# Approximate values from a learned model for known or invented materials

GaP/In₀.₃₇₅Ga₀.₆₂₅As₀.₆₂₅P₀.₃₇₅ interface, strained to GaP (001)
functional: ML-HSE06+SOC
remark: this method failed a lab check
conduction band lineup (second layer measured from the first layer): -0.29 eV

Si0.71875Ge0.21875Sn0.0625/Ge on Si(110)
functional: ML-HSE06+SOC
remark: this method failed a lab check
conduction band lineup (second layer measured from the first layer): 0.19 eV

Ga₀.₇₅In₀.₂₅As/GaP₀.₁₈₇₅As₀.₈₁₂₅ interface, strained to GaAs (110)
functional: ML-HSE06+SOC
remark: this method failed a lab check
conduction band lineup (second layer measured from the first layer): 0.24 eV

Ge₀.₇₈₁₂₅Si₀.₂₁₈₇₅/Si₀.₅Ge₀.₃₇₅Sn₀.₁₂₅ interface, strained to Si (001)
functional: ML-HSE06+SOC
remark: this method failed a lab check
conduction band lineup (second layer measured from the first layer): -0.19 eV

GaN/Al₀.₈₇₅In₀.₁₂₅N interface, strained to Al₀.₁₈₇₅Ga₀.₈₁₂₅N (0001)
functional: ML-HSE06+SOC
remark: this method failed a lab check
conduction band lineup (second layer measured from the first layer): 0.62 eV

Al₀.₄₃₇₅In₀.₅₆₂₅As/In₀.₃₁₂₅Al₀.₅Ga₀.₁₈₇₅P interface, strained to Ge₀.₉₀₆₂₅Sn₀.₀₉₃₇₅ (110)
functional: ML-HSE06+SOC
remark: this method failed a lab check
conduction band lineup (second layer measured from the first layer): 0.14 eV

InP/Zn₀.₆₂₅Mg₀.₃₇₅Se₀.₇₅Te₀.₂₅ interface, strained to InP (001)
functional: ML-HSE06+SOC
remark: this method failed a lab check
conduction band lineup (second layer measured from the first layer): 0.53 eV

GaSb/In₀.₇₅Al₀.₂₅As₀.₅P₀.₅ interface, strained to GaAs₀.₁₈₇₅Sb₀.₈₁₂₅ (001)
functional: ML-HSE06+SOC
remark: this method failed a lab check
conduction band lineup (second layer measured from the first layer): -0.43 eV

InP₀.₅₆₂₅As₀.₄₃₇₅/MgTe₀.₁₈₇₅Se₀.₈₁₂₅ interface, strained to In₀.₆₈₇₅Al₀.₃₁₂₅As (001)
functional: ML-HSE06+SOC
remark: this method failed a lab check
conduction band lineup (second layer measured from the first layer): 1.04 eV

GaSb₀.₃₁₂₅As₀.₆₈₇₅/Zn₀.₅₆₂₅Cd₀.₃₁₂₅Mg₀.₁₂₅Se interface, strained to InP (001)
functional: ML-HSE06+SOC
remark: this method failed a lab check
conduction band lineup (second layer measured from the first layer): 0.07 eV

Ga₀.₇₅In₀.₂₅As/Al₀.₀₆₂₅Ga₀.₉₃₇₅As₀.₄₃₇₅P₀.₅₆₂₅ interface, strained to GaAs (001)
functional: ML-HSE06+SOC
remark: this method failed a lab check
conduction band lineup (second layer measured from the first layer): 0.49 eV

GaSb/Al0.0625Ga0.9375As on InP(001)
functional: ML-HSE06+SOC
remark: this method failed a lab check
conduction band lineup (second layer measured from the first layer): -0.61 eV

In₀.₁₈₇₅Al₀.₀₆₂₅Ga₀.₇₅As/Al₀.₇₅In₀.₂₅As interface, strained to InP (001)
functional: ML-HSE06+SOC
remark: this method failed a lab check
conduction band lineup (second layer measured from the first layer): 0.65 eV

Hg₀.₆₈₇₅Zn₀.₁₈₇₅Cd₀.₁₂₅S₀.₁₈₇₅Te₀.₈₁₂₅/Cd₀.₅Zn₀.₅Te interface, strained to CdTe (110)
functional: ML-HSE06+SOC
remark: this method failed a lab check
conduction band lineup (second layer measured from the first layer): 1.07 eV

Ga₀.₅Al₀.₅As/Ga₀.₂₅In₀.₇₅P interface, strained to GaAs (001)
functional: ML-HSE06+SOC
remark: this method failed a lab check
conduction band lineup (second layer measured from the first layer): -0.45 eV

In0.125Al0.8125Ga0.0625N/Al0.8125Ga0.1875N on ZnO(0001)
functional: ML-HSE06+SOC
remark: this method failed a lab check
conduction band lineup (second layer measured from the first layer): 0.39 eV